Surrogate-model predictions for known or invented materials (not first-principles results)

When P3_121 GaPO4(0001) with a Fd-3m MgSc2S4(100) overlayer is calculated with ML-r²SCAN+rVV10 (remark: this method failed a lab check), the separation work is 1.95 J/m2.
We ran ML-r²SCAN+U on monoclinic La10O24SnZr3(010) (No. 9) and found that its valence band maximum below the vacuum level is 4.75 eV.
We ran ML-r²SCAN+rVV10 on non-crystalline In–Te–W–O (15.6 at.% In, 15.3 at.% Te, 3.8 at.% W and 65.3 at.% O) (remark: a learned potential made the glass) and found that its gravimetric density is 6.15 g/cm^3.
We ran ML-r²SCAN+rVV10 on TaN-ended Ta2N(11−21) covered by Ni(001) (remark: this method failed a lab check) and found that its ideal work of separation (W_sep) is 4.56 J/m2.
We ran ML-r²SCAN+rVV10 with HSE06 band edges on LaAlO3(11−20) covered by CoAl(110) and found that its n-type Schottky barrier is 1.56 eV.
When a neutral S vacancy in Gd3CdAlS7 (P63) (S-rich) is calculated with ML-DFT-r2SCAN, the defect formation enthalpy ΔH_f is 3.05 eV.
We ran ML-DFT-r2SCAN on monoclinic Au3Ir2Ti (No. 12) and found that its plasma frequency ω_p is 3.61 eV.
We ran ML-r²SCAN+rVV10 on HfSiS/1L-h-BN and found that its unrelaxed separation energy per unit area is 0.28 J/m2.
When monoclinic BiNaP2Se6 (No. 4) is calculated with ML-B3LYP, the total (electronic + ionic) dielectric constant is 15.6.
We ran ML-HSE06 + spin-orbit coupling on the InAsP (43.75% P)–InAsP (81.25% P) heterointerface on InP(001) (remark: this method failed a lab check) and found that its valence band offset of InAs0.5625P0.4375 with respect to InAs0.1875P0.8125 is 0.23 eV.
When the (0001) surface of Ti6GeO2 (P-31m) is calculated with an ML model of the study of adsorption in HSE06+D4 (starting from r²SCAN's structures), the energy of adsorption of hydrogen from D4-corrected HSE06 is -1.39 eV.
We ran ML-r²SCAN+rVV10 with HSE06 band edges on a substitutional P impurity at the Si site (PSi) in tetragonal Cu2SiTe4Zn (No. 121) (remark: further charges may be stable) and found that its (0/+) CTL above the VBM is 0.39 eV.
We ran ML-DFT-r2SCAN on amorphous SiO2/HfO2 with a mixed-oxide dipole layer (75% Rb, 25% Ce) (remark: a learned potential made the glass; this method failed a lab check; the HfO2 is largely crystalline) and found that its threshold voltage shift is -1.559 V.
We ran ML-r²SCAN+rVV10 on 2L-Mg3Sn4O10(OH)2 (remark: this method failed a lab check) and found that its interfacial work of separation is 0.404 J/m2.
When amorphous Ga14Si16S28Se42 is calculated with ML-r²SCAN+D3 (remark: a learned potential made the glass), the form. energy is -0.45 eV atom⁻¹.
When non-crystalline NbSeS (atomic ratio Nb:Se:S = 59:29:12) is calculated with ML-r²SCAN with HSE06's shift (remark: a learned potential made the glass; this method failed a lab check), the predicted Tauc gap is 2.55 eV.